Estimates, from a fitted model

For each compound: ML-estimated Debye temperature [K]; ML-estimated coefficient of thermal conductivity [W/(cm K)]
Nd2S3Si5 | 373, 0.059
Ta0.54Fe1.46P | 468, 0.052
Cu3BiSe4 | 198, 0.043
Cu9Mg2Au | 302, 1.1
Ca3ZnPtO6 | 438, 0.018
BiO3 (space group Cmcm, orthorhombic) | 300, 0.057
Nb0.4Mo0.6 | 389, 1.2
Pr0.98As0.081Sb0.729Te1.21 (space group P4/nmm, tetragonal) | 218, 0.077